Source of all values: a machine-learned model estimating the named method's output, not calculations or measurements. Some random noise has been added.

Method: estimated DFT-r2SCAN; property: best-site segregation energy; structure: a single vanadium interstitial at the plane of contact between Pb (fcc) and Si (001) (remark: an idealized interface); value: -0.80 eV.
The estimated DFT-r2SCAN result for the segregation energy per atom (most stable interface position minus a position inside the semiconductor) of As on a host lattice site placed at the Ni2B-on-Ge (111) interface (remark: an idealized interface) is about -0.9 eV.
Based on estimated DFT-r2SCAN, the minimum segregation energy (interface minus semiconductor interior, at the most favourable site) for interstitial Na located at the SiGe (001)/ScAl3 boundary (remark: an idealized interface) is estimated at -1.9 eV.
The short answer is that the estimated DFT-r2SCAN interface segregation energy for Bi substituting for Si at the boundary between SiGe (001) and a film of Pd (fcc) (remark: an idealized interface) is about -1.52 eV.
Evaluating the dopant segregation energy (positive if the dopant prefers the semiconductor interior to every interface site) for the C_Si substitutional defect at an interface site in the amorphous Y2O3/Si (001) stack (remark: an idealized interface; a learned potential made the glass) with estimated DFT-r2SCAN gives -1.2 eV.
Here the best-site segregation energy for Al substituting for Si at the interface that Si (111) forms with MgPd (remark: an idealized interface) is given by estimated DFT-r2SCAN as -1.69 eV.
For substitutional C on the Si site in the interfacial region of amorphous Nb2O5/Si (001) (remark: an idealized interface; a learned potential made the glass), estimated DFT-r2SCAN gives the segregation energy (best interface site versus semiconductor bulk, negative values favour pile-up) as about -0.8 eV.
For the Pt (fcc)/Si (110) interface with the Nb_i defect (remark: an idealized interface), the segregation energy at the estimated DFT-r2SCAN level of theory is -1.9 eV.
In the case of the Cl_i defect at the LaOs2/Si (111) interface (remark: an idealized interface), the segregation energy (negative when the best interface site is more stable than a site inside the semiconductor) from estimated DFT-r2SCAN is -3.34 eV.
Estimated DFT-r2SCAN interfacial segregation energy for an interstitial Cl atom where BaGe meets Si (111) (remark: an idealized interface): about -6.4 eV.
